Surrogate-model predictions

Formula, Method, Interfacial work of separation [J/m2]
Pd3Te2(010) on NbSe2(0001), surrogate r²SCAN+rVV10, 0.87